Estimated by a model fitted to DFT

Formula & Symmetry & System & Method & Remark & Result \\
\hline
α-Al2O3 & - & interstitial C beside a Te_O substitution & estimated HSE06 & shallow levels aren't counted & ε(+1/0) measured down from the conduction band edge 4.2 eV \\
wurtzite ZnO & P63mc & nearest-neighbor pair of Mg substituting for Zn and a K atom occupying a Zn site & ML-estimated HSE06 & shallow levels aren't counted & energy of the +1/-1 transition below the conduction band bottom 2.27 eV \\
zinc-blende InP & F-43m & As on P's site next to a vacancy of In & ML-HSE06 & shallow levels aren't counted & E_C − ε(-2/-3) 0.21 eV \\
quartz-type GeO2 & - & nearest-neighbour pair of one N atom in place of a host O atom and Fe on the Ge sublattice & surrogate HSE06 & shallow levels aren't counted & +2/+1 transition level relative to the CBM (downward) 4.36 eV \\
wurtzite GaN & P63mc & Cu occupying one Ga site next to substitutional Fe on the Ga site & ML-HSE06 & shallow levels aren't counted & 0/-1 transition level relative to the CBM (downward) 2.49 eV \\
wurtzite AlN & - & C_N substitution next to a Zn_Al substitution & ML-predicted HSE06 & shallow levels aren't counted & charge transition level (-1/-2) below the conduction band minimum 2.7 eV \\
bixbyite Y2O3 & - & Na substituting for Y paired with a Cu atom at an interstitial site & estimated HSE06 & shallow levels aren't counted & depth of the +2/+1 level below the CBM 5.56 eV \\
4H-SiC & - & single K interstitial and a vacant Si site on neighbouring sites & surrogate HSE06 & shallow levels aren't counted & transition level below conduction band (-1/-2) 1.05 eV \\
diamond cubic Si & Fd-3m & Y on Si's site next to interstitial Co & ML-predicted HSE06 & shallow levels aren't counted & distance of the +2/+1 level below the conduction band 1.1 eV \\
polar orthorhombic HfO2 & - & Fe occupying one Hf site next to substitutional Fe on the Hf site & ML-predicted HSE06 & shallow levels aren't counted & CBM-referenced depth of ε(-1/-2) 4.56 eV \\
2H-MoS2 & P63/mmc & interstitial nitrogen beside a V_S vacancy & ML-HSE06 & shallow levels aren't counted & E_C − ε(+1/0) 1.17 eV \\
C & Fd-3m & Al on C's site next to vanadium (V, which isn't a vacancy) on C's site & surrogate HSE06 & shallow levels aren't counted & charge-state transition level (-/2-) under the CBM 0.33 eV \\
zircon-type HfSiO4 & - & Na on the Hf sublattice in the first coordination shell of a single La atom replacing Hf & surrogate HSE06 & shallow levels aren't counted & depth of the -2/-4 level below the CBM 5.19 eV \\
monoclinic Ga2O3 & - & 1NN complex of the Y_Ga substitutional defect with an interstitial Ga atom & surrogate HSE06 & shallow levels aren't counted & +3/+1 level below the conduction band minimum 0.57 eV \\
zinc-blende GaAs & - & F at an As site beside C in place of one As atom & ML-HSE06 & shallow levels aren't counted & distance of the +1/0 level below the conduction band 0.39 eV \\
bulk hexagonal BN & - & complex of a C_N substitution and rhenium on the boron site & surrogate HSE06 & shallow levels aren't counted & depth of the +2/+1 level below the CBM 5.41 eV \\
CuAu-I ordered InGaAs2 & - & Ta on Ga's site next to Te on As's site, an ordered alloy & ML-estimated HSE06 & shallow levels aren't counted & +2/+1 thermodynamic level below the CBM 0.48 eV \\
α-quartz SiO2 & - & Te on O's site next to interstitial H & ML-HSE06 & shallow levels aren't counted & transition level below conduction band (+2/+1) 7.31 eV \\
zinc-blende ZnSe & - & Sb on Zn's site next to interstitial Zn & ML-predicted HSE06 & shallow levels aren't counted & +2/+1 transition level relative to the CBM (downward) 1.45 eV \\
HfZrO4 & Pc & complex of Y substituting for Hf and a vacancy left by a missing Hf atom at nearest-neighbour separation, an ordered alloy & ML-HSE06 & shallow levels aren't counted & -1/-2 thermodynamic level below the CBM 3.72 eV \\
cubic Sc2O3 & - & single Sc interstitial and an interstitial C atom on neighbouring sites & surrogate HSE06 & shallow levels aren't counted & +7/+5 thermodynamic level below the CBM 3.94 eV \\
rock-salt MgO & - & extra, interstitial Mg atom beside substitutional Ge on the Mg sublattice & ML-HSE06 & shallow levels aren't counted & ε(+2/0) measured down from the conduction band edge 1.76 eV \\
monoclinic ZrO2 & - & La_Zr substitutional defect and the S-on-O substitution side by side & estimated HSE06 & shallow levels aren't counted & ε(+3/+1) measured down from the conduction band edge 3.61 eV \\
zinc-blende GaSb & - & Re on Ga's site next to Sn on Ga's site & ML-predicted HSE06 & shallow levels aren't counted & depth of the +1/0 level below the CBM 0.22 eV \\
2H-WS2 & P63/mmc & complex of a Cl interstitial and a Ni atom at an interstitial site & estimated HSE06 & shallow levels aren't counted & 0/-1 transition level relative to the CBM (downward) 0.27 eV \\